Properties predicted by machine learning for known or invented materials (not first-principles results)

Task: estimate the ML-r2SCAN+rVV10 result for Mg3Se2S (No. 6) (temperature: 300 K).
Answer: anharmonic phonon linewidth as a percentage of phonon frequency (weighted by heat capacity) 0.82

Task: estimate the ML-r2SCAN+U result for ZrCeCa2O6 (No. 14).
Answer: K/G 2.10

Task: estimate the ML-r2SCAN+U and HSE06 result for PbBi6SnO18 (No. 9).
Answer: max. shear d coefficient 9.4 pC/N

Q: What does ML-r2SCAN give for Y4MgSi2Au (No. 166) (remark: probably metallic, and in good metals electrons carry most of the heat)?
A: The glass limit of κ_lat is 0.638 W/m-K.